Machine-learning estimates for materials that may not exist

Crystal, Space group, Case, Theory, Remark, Result
ZrO2/TaBi interface, -, -, ML-DFT (r2SCAN), a learned potential made the glass, unrelaxed work of adhesion 0.33 J/m^2
glassy La0.71Y0.29O0.629N0.581, -, -, ML-r2SCAN+rVV10, a learned potential made the glass, formation energy per atom (E_form) -2.52 eV/atom
Y2W3O12, "Pbcn, no. 60", "zirconium substituting for yttrium (Zr_Y), at the allowed chemical potentials that minimize its formation energy", ML-r2SCAN with HSE06 band edges, further charges may be stable, formation energy with the Fermi level at midgap -0.06 eV
YCuOSe, P4/nmm, Mg on Y's site, ML-r2SCAN with HSE06 band edges, further charges may be stable, ε(1−/0) − Ev 0.02 eV
glassy B35N30H35 (2.405 g/cm3), -, -, ML-DFT (r2SCAN), a learned potential made the glass, static dielectric constant ε0 6.92
CoRhF6, "C2, no. 5", -, ML-r2SCAN+U and HSE06, -, electronic contribution to the dielectric constant 4.26
Fe2Zn (110) surface, "I4/mmm, no. 139", -, ML-r2SCAN+rVV10, -, electron work function 4.82 eV
Nb3Re2 (111) surface, "Cmcm, no. 63", -, ML-DFT (r2SCAN), -, surface formation energy 3.18 J/m^2